Predictions of a model fitted to DFT for known or invented materials (not calculations).

With ML-r2SCAN, we obtain for Ni7CaO8 [No. 156] a largest longitudinal piezoelectric voltage constant of 24 mV m/N.
With ML-r2SCAN+rVV10 and r2SCAN, we obtain for W2SeS3 [No. 156] a largest longitudinal piezoelectric voltage constant of 10 mV m/N.
With ML-r2SCAN+U and HSE06, we obtain for TiNiSbO6 [No. 102] a largest longitudinal piezoelectric voltage constant of 15 mV m/N.
With ML-r2SCAN+rVV10 and r2SCAN, we obtain for ZnBaSe2 [No. 26] a largest longitudinal piezoelectric voltage constant of 55 mV m/N.
With ML-r2SCAN, we obtain for K2Ba3Na4Sn3S12 [I-42m] a largest longitudinal piezoelectric voltage constant of 107 mV m/N.
Calculations on Ag2SrSiSe3Te [No. 1] with ML-r2SCAN+rVV10 and r2SCAN yield a largest longitudinal piezoelectric voltage constant of 120 mV m/N.
Calculations on RhPSe [P213] with ML-r2SCAN yield a largest longitudinal piezoelectric voltage constant of 7 mV m/N.
With ML-r2SCAN, we obtain for InGa3P4 [No. 215] a largest longitudinal piezoelectric voltage constant of 10 mV m/N.
With ML-r2SCAN, we obtain for BaAlGeI [P3m1] a largest longitudinal piezoelectric voltage constant of 42 mV m/N.
With ML-r2SCAN+U and HSE06, we obtain for Cu3As4O6F6 [No. 146] a largest longitudinal piezoelectric voltage constant of 218 mV m/N.
With ML-r2SCAN+U and HSE06, we obtain for TaVFeO6 [No. 102] a largest longitudinal piezoelectric voltage constant of 4 mV m/N.
Calculations on Zn7SrO8 [No. 156] with ML-r2SCAN yield a largest longitudinal piezoelectric voltage constant of 132 mV m/N.
Calculations on HgBaSe2 [No. 26] with ML-r2SCAN+rVV10 and r2SCAN yield a largest longitudinal piezoelectric voltage constant of 81 mV m/N.
With ML-r2SCAN+U and HSE06, we obtain for RuSiO4 [No. 113] a largest longitudinal piezoelectric voltage constant of 8 mV m/N.
Calculations on CdAg2GeTe2Se2 [No. 5] with ML-r2SCAN+rVV10 and r2SCAN yield a largest longitudinal piezoelectric voltage constant of 49 mV m/N.
With ML-r2SCAN+rVV10 and r2SCAN, we obtain for ZnCaBaSbAs [No. 36] a largest longitudinal piezoelectric voltage constant of 47 mV m/N.